formula, space group, method, bulk elastic modulus [GPa]
orthorhombic Li-Pt-Ag compound LiPt2Ag3, Cmmm, ML-r²SCAN, 130
triclinic VMnTiCa4AsO12, P-1, ML-r²SCAN, 172